Surrogate-model predictions for possibly hypothetical materials (not calculations):

[ML-r2SCAN+rVV10 with HSE06 band edges] CuAl2(110)/ferroelectric orthorhombic HfO2(110) stack (remark: this method failed a lab check): Φ_Bn = 1.5 eV
[ML-r2SCAN+rVV10 with HSE06 band edges] NbSi2(10-10)/rhombohedral LaAlO3(01-12) stack (remark: this method failed a lab check): Φ_Bn = 2.0 eV
[ML-r2SCAN+rVV10 with HSE06 band edges] Lu(0001)/PrOCl(001) stack (remark: this method failed a lab check; 4f levels left out): Φ_Bn = 1.1 eV
[ML-r2SCAN+rVV10 with HSE06 band edges] CrB(010)/Ca3AsN(100) stack (remark: this method failed a lab check): Φ_Bn = 0.9 eV
[ML-r2SCAN+rVV10 with HSE06 band edges] Pm-3n V3Sb(100) on F-43m GaAs(100), fit 2 (remark: this method failed a lab check): Φ_Bn = 0.9 eV
[ML-r2SCAN+rVV10 with HSE06 band edges] hexagonal C(0001)/PbBi2S4(001) stack (remark: this method failed a lab check): Φ_Bn = -0.2 eV
[ML-r2SCAN+rVV10 with HSE06 band edges] Fe(110)/Ag2SO4(011) stack (remark: this method failed a lab check): Φ_Bn = 0.8 eV
[ML-r2SCAN+rVV10 with HSE06 band edges] TiH2(101)/ZnF2(101) stack (remark: this method failed a lab check): Φ_Bn = 1.3 eV
[ML-r2SCAN+rVV10 with HSE06 band edges] Cmcm Pd3Te2(010) on I4/mmm Sr4As2O(001) (remark: this method failed a lab check): Φ_Bn = 1.0 eV
[ML-r2SCAN+rVV10 with HSE06 band edges] PtCoO2(0001)/Ca3BN3(110) stack (remark: this method failed a lab check): Φ_Bn = 0.5 eV
[ML-r2SCAN+rVV10 with HSE06 band edges] Cmcm ZrGe2(010) on Pnma SrTa2O6(001) (remark: this method failed a lab check): Φ_Bn = 0.4 eV
[ML-r2SCAN+rVV10 with HSE06 band edges] Cmc21 MoP2(010) on Pnma GdAlO3(110) (remark: this method failed a lab check; 4f levels left out): Φ_Bn = 2.9 eV